Estimates only: a machine-learned model predicted what each named method would give, and no value below is a calculation or measurement. Some random noise has been added.

The ML-estimated HSE06 prediction for the interstitial trapping energy (energy before capture minus energy after, neutral charge states throughout) of a dopant-vacancy complex of composition As4V in α-Ge with Nb at an interstitial site attached is 1.90 eV.
If you need the pairing energy (positive means attraction) for neutral pair from neutral constituents for the Zn–Sb complex (ZnGe–SbSi) in zinc-blende Si$_{0.5}$Ge$_{0.5}$ (chemically ordered alloy), ML-estimated HSE06 gives 1.84 eV.
ML-estimated HSE06 predicts the pair binding energy (neutral defects, isolated defects minus complex) for an Ag-for-Si substitution complexed with a vanadium-for-Ge substitution in zinc-blende SiGe (F-43m, ordered alloy) to be 1.4 eV.
Modelling H_Ge–Pt_Si in zinc-blende GeSi (F-43m, No. 216, chemically ordered alloy) with ML-estimated HSE06, one finds that the E_b for neutral defects (positive if bound) is about 1.9 eV.
Note that the ML-estimated HSE06 binding energy of the complex (neutral defects, positive means attraction) for B on Si's site next to La on Si's site in diamond cubic Si (Fd-3m) is 1.0 eV.
For a system consisting of Ta on Ge's site next to Zr on Ge's site in diamond-cubic Ge (Fd-3m), the ML-estimated HSE06 complex binding energy (positive = bound) for neutral defects is 2.1 eV.
The incremental binding energy (separate cluster and interstitial minus the combined complex, all neutral) for an interstitial C atom held at a complex of one vacancy and two Sb on adjoining lattice sites in silicon (Si), according to ML-estimated HSE06, is 4.20 eV.
